Output of a DFT surrogate for real and hypothetical materials (not calculations):

CrH$_{16}$C$_{8}$O$_{2}$Br$_{2}$ (No. 2), substitutional N impurity at the O site (N$_\text{O}$) by ML-DD-RSH-CAM (remark: further charges may be stable) => (0/−1) charge transition level above the VBM 3.6 eV
potassium manganese oxide KMn$_{6}$O$_{12}$ (No. 87), substitutional N impurity at the O site (N$_\text{O}$) by ML-HSE (remark: further charges may be stable) => (0/−1) charge transition level above the VBM 1.1 eV
silver scandium hafnium sulfide Ag$_{2}$Sc$_{2}$HfS$_{6}$ (No. 162), S vacancy (V$_\text{S}$) by ML-r2SCAN+rVV10 with HSE06 band edges (remark: further charges may be stable) => (0/−1) charge transition level above the VBM 1.8 eV
MnSc$_{4}$Cr$_{5}$ReO$_{28}$ (No. 1), substitutional N impurity at the O site (N$_\text{O}$) by ML-DD-RSH-CAM (remark: further charges may be stable) => (0/−1) charge transition level above the VBM 3.2 eV
GaSF (No. 2), substitutional Ni impurity at the Ga site (Ni$_\text{Ga}$) by ML-HSE (remark: further charges may be stable) => (0/−1) charge transition level above the VBM 1.0 eV
bismuth oxychloride (BiOCl) (No. 129), substitutional vanadium impurity at the Bi site by ML-HSE (remark: further charges may be stable) => (0/−1) charge transition level above the VBM 3.0 eV
RbAlSiS$_{4}$ (No. 33), substitutional B impurity at the Si site (B$_\text{Si}$) by ML-HSE (remark: further charges may be stable) => (0/−1) charge transition level above the VBM 1.2 eV
magnesium zirconium tungsten oxide MgZrWO$_{6}$ (No. 2), substitutional Nb impurity at the W site (Nb$_\text{W}$) by ML-r2SCAN with HSE06 band edges (remark: further charges may be stable) => (0/−1) charge transition level above the VBM 1.1 eV
sodium calcium copper sulfide NaCa$_{2}$CuS$_{3}$ (No. 12), S vacancy (V$_\text{S}$) by ML-r2SCAN with HSE06 band edges (remark: further charges may be stable) => (0/−1) charge transition level above the VBM 2.5 eV
BeGeN$_{2}$ (No. 33), Ge-on-N antisite defect (Ge$_\text{N}$) by ML-HSE (remark: further charges may be stable) => (0/−1) charge transition level above the VBM 3.1 eV
AgAl$_{3}$As$_{2}$Te$_{2}$ (No. 115), substitutional C impurity at the Te site (C$_\text{Te}$) by ML-r2SCAN+rVV10 with HSE06 band edges (remark: further charges may be stable) => (0/−1) charge transition level above the VBM 0.1 eV
lithium orthogermanate (Li$_{4}$GeO$_{4}$) (No. 63), substitutional Al impurity at the Li site (Al$_\text{Li}$) by ML-HSE (remark: further charges may be stable) => (0/−1) charge transition level above the VBM 5.7 eV
LaAgP2Se6 (P-31c), O on Se's site by ML-HSE (remark: further charges may be stable) => (0/−1) charge transition level above the VBM 2.1 eV
magnesium tantalum vanadium oxide Mg$_{2}$Ta$_{2}$V$_{2}$O$_{9}$ (No. 165), substitutional Ni impurity at the vanadium site (Ni$_\text{V}$) by ML-DD-RSH-CAM (remark: further charges may be stable) => (0/−1) charge transition level above the VBM 2.7 eV
Zn6Cr2Sn5O20 (C2), Zn vacancy by ML-r2SCAN with HSE06 band edges (remark: further charges may be stable) => (0/−1) charge transition level above the VBM 1.0 eV
Ag$_{2}$MgSiSe$_{4}$ (No. 82), substitutional Bi impurity at the Se site (Bi$_\text{Se}$) by ML-r2SCAN with HSE06 band edges (remark: further charges may be stable) => (0/−1) charge transition level above the VBM 1.4 eV
Zn4TeSe3 (R3m), Na on Zn's site by ML-r2SCAN+rVV10 with HSE06 band edges (remark: further charges may be stable) => (0/−1) charge transition level above the VBM 0.1 eV
radium strontium magnesium fluoride Ra$_{4}$Sr$_{3}$MgF$_{16}$ (No. 4), substitutional Li impurity at the Mg site (Li$_\text{Mg}$) by ML-HSE (remark: further charges may be stable) => (0/−1) charge transition level above the VBM 1.3 eV
Y3OAsSe2 (C2/m), Sn on Y's site by ML-HSE (remark: further charges may be stable) => (0/−1) charge transition level above the VBM 0.8 eV
CuMg2InS4 (Pmn21), Sb on In's site by ML-r2SCAN with HSE06 band edges (remark: further charges may be stable) => (0/−1) charge transition level above the VBM 2.2 eV
lutetium orthovanadate (LuVO$_{4}$) (No. 88), substitutional C impurity at the O site (C$_\text{O}$) by ML-r2SCAN with HSE06 band edges (remark: further charges may be stable) => (0/−1) charge transition level above the VBM 3.1 eV
IrAsO$_{3}$ (No. 14), As self-interstitial (As$_\text{i}$) by ML-DD-RSH-CAM (remark: further charges may be stable) => (0/−1) charge transition level above the VBM 2.3 eV
K$_{3}$B$_{2}$P$_{3}$ (No. 11), B self-interstitial (B$_\text{i}$) by ML-HSE (remark: further charges may be stable) => (0/−1) charge transition level above the VBM 1.7 eV
strontium titanium nitride SrTiN$_{2}$ (No. 129), substitutional Li impurity at the Sr site (Li$_\text{Sr}$) by ML-HSE (remark: further charges may be stable) => (0/−1) charge transition level above the VBM 0.0 eV
calcium lanthanum gallium oxide CaLaGa$_{3}$O$_{7}$ (No. 35), Ga vacancy (V$_\text{Ga}$) by ML-HSE (remark: further charges may be stable) => (0/−1) charge transition level above the VBM 2.1 eV
Li$_{8}$N$_{2}$Se (No. 109), substitutional Br impurity at the Se site (Br$_\text{Se}$) by ML-r2SCAN with HSE06 band edges (remark: further charges may be stable) => (0/−1) charge transition level above the VBM 2.9 eV
zinc indium vanadium fluoride ZnInVF$_{6}$ (No. 5), F vacancy (Vac$_\text{F}$) by ML-r2SCAN+rVV10 with HSE06 band edges (remark: further charges may be stable) => (0/−1) charge transition level above the VBM 2.7 eV
magnesium sulfide (MgS) (No. 160), S vacancy (V$_\text{S}$) by ML-HSE (remark: further charges may be stable) => (0/−1) charge transition level above the VBM 4.6 eV
zinc molybdenum nitride ZnMoN$_{2}$ (No. 194), Zn vacancy (V$_\text{Zn}$) by ML-r2SCAN with HSE06 band edges (remark: further charges may be stable) => (0/−1) charge transition level above the VBM 0.0 eV
CoAs2 (P21/c), C on As's site by ML-r2SCAN with HSE06 band edges (remark: further charges may be stable) => (0/−1) charge transition level above the VBM 0.1 eV
NbBO$_{4}$ (No. 82), substitutional Be impurity at the B site (Be$_\text{B}$) by ML-HSE (remark: further charges may be stable) => (0/−1) charge transition level above the VBM 1.0 eV
AlSiP (No. 156), substitutional Ge impurity at the P site (Ge$_\text{P}$) by ML-HSE (remark: further charges may be stable) => (0/−1) charge transition level above the VBM 0.5 eV